A fitted model's guesses for possibly hypothetical materials:

ML-HSE06 predicts that a C substitutional on B (C_B) in BN [P6₃/mmc, no. 194] (remark: further charges may be stable) has a (+/0) donor level above the valence band of 3.54 eV.